1. a-P27Te21S52: ML-r2SCAN with HSE06's shift (remark: a learned potential made the glass; this method failed a lab check) predicted Tauc gap 1.41 eV
2. a-Si0.59La0.26Mg0.15O0.842N0.585: ML-r2SCAN with HSE06's shift (remark: a learned potential made the glass; this method failed a lab check) predicted Tauc gap 4.59 eV
3. a-Ba34Te19Se27S20: ML-r2SCAN with HSE06's shift (remark: a learned potential made the glass; this method failed a lab check) predicted Tauc gap 1.75 eV
4. amorphous Si72Al14B14 oxide: ML-r2SCAN with HSE06's shift (remark: a learned potential made the glass; this method failed a lab check) predicted Tauc gap 7.42 eV
5. a-Ge22Sb42B12Te24: ML-r2SCAN with HSE06's shift (remark: a learned potential made the glass; this method failed a lab check) predicted Tauc gap 0.36 eV
6. amorphous Si39Sb15S46: ML-r2SCAN with HSE06's shift (remark: a learned potential made the glass; this method failed a lab check) predicted Tauc gap 1.58 eV
7. a-Sn30Sb26Te44: ML-r2SCAN with HSE06's shift (remark: a learned potential made the glass; this method failed a lab check) predicted Tauc gap 0.40 eV
8. amorphous Hf56Ba44 oxynitride with 30% N: ML-r2SCAN with HSE06's shift (remark: a learned potential made the glass; this method failed a lab check) predicted Tauc gap 3.43 eV
9. amorphous N95Y5 oxynitride with 60% N: ML-r2SCAN with HSE06's shift (remark: a learned potential made the glass; this method failed a lab check) predicted Tauc gap 4.23 eV
10. amorphous Ge57Ni24Sr14La5 oxynitride with 38% N: ML-r2SCAN with HSE06's shift (remark: a learned potential made the glass; this method failed a lab check) predicted Tauc gap 3.38 eV
11. amorphous In58Sn22W12Si8 oxide: ML-r2SCAN with HSE06's shift (remark: a learned potential made the glass; this method failed a lab check) predicted Tauc gap 3.11 eV
12. amorphous 49.3Y2O3·50.7SiO2: ML-r2SCAN with HSE06's shift (remark: a learned potential made the glass; this method failed a lab check) predicted Tauc gap 5.92 eV
13. amorphous 38.9HfO2·34.6ZrO2·18.4TiO2·8.1La2O3: ML-r2SCAN with HSE06's shift (remark: a learned potential made the glass; this method failed a lab check) predicted Tauc gap 4.50 eV
14. amorphous B58Ca22Sb20 oxide: ML-r2SCAN with HSE06's shift (remark: a learned potential made the glass; this method failed a lab check) predicted Tauc gap 4.86 eV
15. amorphous 64.3HfO2·33.7TiO2·2Lu2O3: ML-r2SCAN with HSE06's shift (remark: a learned potential made the glass; this method failed a lab check) predicted Tauc gap 4.29 eV
16. a-As32S68: ML-r2SCAN with HSE06's shift (remark: a learned potential made the glass; this method failed a lab check) predicted Tauc gap 2.18 eV
17. amorphous Si82Sr18 oxynitride with 73% N: ML-r2SCAN with HSE06's shift (remark: a learned potential made the glass; this method failed a lab check) predicted Tauc gap 4.59 eV
18. amorphous Te67Na24Nb9 oxide: ML-r2SCAN with HSE06's shift (remark: a learned potential made the glass; this method failed a lab check) predicted Tauc gap 3.64 eV
19. a-Ag29Ge29Te42: ML-r2SCAN with HSE06's shift (remark: a learned potential made the glass; this method failed a lab check) predicted Tauc gap 0.39 eV
20. amorphous Fe44Zr36Nb20 oxide: ML-r2SCAN with HSE06's shift (remark: a learned potential made the glass; this method failed a lab check) predicted Tauc gap 4.12 eV
21. amorphous 46SiO2·37CaO·17SrO: ML-r2SCAN with HSE06's shift (remark: a learned potential made the glass; this method failed a lab check) predicted Tauc gap 6.06 eV
22. amorphous 91.3SiO2·8.7Nb2O5: ML-r2SCAN with HSE06's shift (remark: a learned potential made the glass; this method failed a lab check) predicted Tauc gap 5.11 eV
23. a-Ge26As16S58: ML-r2SCAN with HSE06's shift (remark: a learned potential made the glass; this method failed a lab check) predicted Tauc gap 2.00 eV
24. a-Te0.79Ti0.21O0.348N1.101: ML-r2SCAN with HSE06's shift (remark: a learned potential made the glass; this method failed a lab check) predicted Tauc gap 2.13 eV